Machine-learned estimates follow: all values approximate what the named method would give, and none is a calculation or measurement. Some random noise has been added.

For a system consisting of a pair made of Cr substituting for Si and Sr substituting for Si in sinoite (disilicon dinitride oxide), the surrogate HSE06 binding energy Eb for neutral defects (energy released on pairing) is about 2.3 eV.
System: Ag on Si's site next to interstitial Pt in zinc-blende SiGe (F-43m, an ordered alloy); functional: surrogate HSE06; pairing energy (neutral pair from neutral constituents, > 0 is attractive): about 1.86 eV.
If surrogate r2SCAN is used for the O_i defect at the interface of PdGe on Ge(111) (remark: an idealized interface), the resulting interfacial segregation energy is -1.23 eV.
Surrogate HSE06 | Bi on Si's site next to Mn on Si's site in diamond cubic Si (Fd-3m) | pair binding energy for neutral defects (positive = bound) | 2.0 eV
Applied to a monovacancy with three S and one Bi substituted in its first shell in diamond-cubic Ge (Fd-3m) (remark: all defects neutral), surrogate HSE06 gives the total cluster binding energy as 8.2 eV.
